Estimated by a model fitted to DFT

Formula; Theory; Remark; Work of separation W_sep [J/m^2]
hexagonal Co(0001) covered by monoclinic Nb2Se(100); ML-r2SCAN+rVV10; -; 2.92
P6/mmm AlB2(10-11) on P6/mmm NdGa2(10-11); ML-r2SCAN+rVV10; -; 2.41
Pm-3m NbO(100) on Pm-3m CsAu(100); ML-r2SCAN+rVV10; this method failed a lab check: work of separation; 1.41
rock-salt ThP(100) covered by tetragonal PdHg(101); ML-r2SCAN+rVV10; -; 1.91
Fd-3m HfMo2(111) on P6/mmm ThIr5(0001); ML-r2SCAN+rVV10; -; 7.39
cubic RuGe(100) covered by cubic Rb2PtCl6(100); ML-r2SCAN+rVV10; -; 0.46
tetragonal TiSb2(110) covered by cubic CoAl(110); ML-r2SCAN+rVV10; -; 2.45
Fm-3m Pt(110) on P63/mmc Zr2InN(0001); ML-r2SCAN+rVV10; -; 6.07
P4/nmm Ta2Se(001) on Fm-3m HoS(100); ML-r2SCAN+rVV10; -; 0.82
hexagonal WC(10-11) covered by fcc Co(111); ML-r2SCAN+rVV10; -; 4.59
monoclinic ScTaO4(110) covered by δ-Ni2Si(001); ML-r2SCAN+rVV10; this method failed a lab check: work of separation; 1.38
cubic Si(110) covered by orthorhombic Sb2S3(100); ML-r2SCAN+rVV10; -; 1.18
tetragonal Sr2ZnN2(001) covered by cubic Rb2S(111); ML-r2SCAN+rVV10; -; 0.25
Ca(001) on a Ga2O3(0001) (corundum type) substrate; ML-r2SCAN+rVV10; this method failed a lab check: a work of adhesion's change between two substrates; 2.65
trirutile Bi2MgO6(110) covered by cubic SrF2(110); ML-r2SCAN+rVV10; -; 0.81
orthorhombic Bi2SiO5(110) covered by cubic Nb3Sn(100); ML-r2SCAN+rVV10; this method failed a lab check: work of separation; 2.46
P63/mmc BN(0001) on P-3m1 CaO2H2(0001); ML-r2SCAN+rVV10; -; 0.3
CuZn(110) on LiF(001) (rock salt structure); ML-r2SCAN+rVV10; this method failed a lab check: a work of adhesion's change between two substrates; 0.34
Imm2 Cu2SnTe3(010) on P21/m ZrSe3(001); ML-r2SCAN+rVV10; this method failed a lab check: work of separation; 0.23
tetragonal Mo5Si3(100) covered by orthorhombic Ni3B(001); ML-r2SCAN+rVV10; -; 5.09
Pnnm CuSe2(010) on P-3m1 CaMg2N2(0001); ML-r2SCAN+rVV10; this method failed a lab check: work of separation; 0.73
cubic TiN(100) covered by cubic RuAl(110); ML-r2SCAN+rVV10; -; 2.75
cubic Rb2SnCl6(111) covered by cubic Mo3Ge(111); ML-r2SCAN+rVV10; this method failed a lab check: work of separation; 1.68
I4/mcm KInTe2(211) on R-3m RbSmO2(0001); ML-r2SCAN+rVV10; -; 0.39
Al(111) on a niobium monoxide-type NbO(110) substrate; ML-r2SCAN+rVV10; this method has passed no lab check, and failed one on pairs that react; 2.93
cubic ScAl3(110) covered by hexagonal MnSb(10-11); ML-r2SCAN+rVV10; -; 2.21
Pnma ZrGe(001) on I4/mcm CuAl2(101); ML-r2SCAN+rVV10; -; 2.14
pyroxene-type BiGaO3(001) covered by orthorhombic AlGaN2(010) [wurtzite (10-10)]; ML-r2SCAN+rVV10; -; 1.37
Fm-3m ZrB12(110) on P63/mmc LiO(11-20); ML-r2SCAN+rVV10; this method failed a lab check: work of separation; 4.29
orthorhombic PbBr2(001) covered by orthorhombic W2C(010); ML-r2SCAN+rVV10; this method failed a lab check: work of separation; 1.39
tetragonal NbP(001) covered by cubic ScSe(100); ML-r2SCAN+rVV10; -; 2.06
orthorhombic BaH2(001) covered by rhombohedral AgScO2(0001); ML-r2SCAN+rVV10; -; 2.34